Surrogate-model predictions

With ML-r2SCAN+rVV10, we obtain for Pbcn Mo2C(010) on I4/mmm NbGa3(101) a W_sep of 4.07 J/m².

With ML-r2SCAN+rVV10, we obtain for B6O (0001) on a ZnF2 (101) substrate a W_sep of 2.41 J/m².

With ML-r2SCAN+rVV10, we obtain for tetragonal GeO2 (100) on a SrSnO3 (010) substrate a W_sep of 1.12 J/m².

Calculations on Im-3m Fe(111) on P-3m1 La2O3(0001) with ML-r2SCAN+rVV10 (remark: this method failed a lab check: work of separation) yield a W_sep of 1.96 J/m².

Calculations on CoSi2 (111) on a cubic ZnS (111)B substrate with ML-r2SCAN+rVV10 (remark: this method failed a lab check: work of separation) yield a W_sep of 1.07 J/m².

Calculations on ThN (100) on a V3B2 (100) substrate with ML-r2SCAN+rVV10 yield a W_sep of 3.4 J/m².

Calculations on Zr (10-11) on a LaPd3 (100) substrate with ML-r2SCAN+rVV10 yield a W_sep of 4.37 J/m².

With ML-r2SCAN+rVV10, we obtain for Ca3GeO (110) on a cubic C (111) substrate a W_sep of 2.66 J/m².

With ML-r2SCAN+rVV10, we obtain for F-43m AlAs(111)A on I4/mmm La2O2Te(101) a W_sep of 1.01 J/m².

Calculations on the interface between Ba (110) and wurtzite-structured BeO (11−20) with ML-r2SCAN+rVV10 (remark: this method failed a lab check: a work of adhesion's change between two substrates) yield a W_sep of 0.53 J/m².

With ML-r2SCAN+rVV10, we obtain for the interface between Ti (0001) and Sc-terminated aluminium diboride-structured ScB2 (11−21) (remark: this method has passed no lab check, and failed one on pairs that react) a W_sep of 2.94 J/m².

With ML-r2SCAN+rVV10, we obtain for Mg (0001) on a tetragonal ZrO2 (101) substrate (remark: this method failed a lab check: work of separation) a W_sep of 0.85 J/m².

Calculations on Ti2GaC (0001) on a NaErS2 (0001) substrate with ML-r2SCAN+rVV10 (remark: this method failed a lab check: work of separation) yield a W_sep of 1.48 J/m².

Calculations on hexagonal Co (0001) on a ScRh3 (110) substrate with ML-r2SCAN+rVV10 yield a W_sep of 3.75 J/m².

Calculations on perovskite CaSnO3 (010) on a Ca3Ti2O7 (100) substrate with ML-r2SCAN+rVV10 yield a W_sep of 2.94 J/m².

With ML-r2SCAN+rVV10, we obtain for Cu (111) on a WB2 (0001) substrate a W_sep of 4.19 J/m².

Calculations on AlB2 (10-11) on a BaZnF4 (010) substrate with ML-r2SCAN+rVV10 (remark: this method failed a lab check: work of separation) yield a W_sep of 0.81 J/m².

Calculations on Mg2Si (110) on an Y3TaO7 (100) substrate with ML-r2SCAN+rVV10 yield a W_sep of 1.47 J/m².

Calculations on TaAs (001) on a Mo5Ge3 (110) substrate with ML-r2SCAN+rVV10 yield a W_sep of 4.89 J/m².

Calculations on R-3m Sb2Te3(0001) on P-3m1 SnS2(0001) with ML-r2SCAN+rVV10 yield a W_sep of 0.24 J/m².

With ML-r2SCAN+rVV10, we obtain for CoGa (110) on a CoGe2 (110) substrate a W_sep of 2.73 J/m².

Calculations on P-62m CaAgP(10-10) on I222 Ag2BaSnS4(010) with ML-r2SCAN+rVV10 yield a W_sep of 1.1 J/m².

With ML-r2SCAN+rVV10, we obtain for Pt3Sn(111) on TiB(101) (FeB structure) (remark: this method has passed no lab check, and failed one on pairs that react) a W_sep of 3.63 J/m².

With ML-r2SCAN+rVV10, we obtain for I4/mmm Mn2Au(001) on I-42d CaGeN2(110) (remark: this method failed a lab check: work of separation) a W_sep of 2.25 J/m².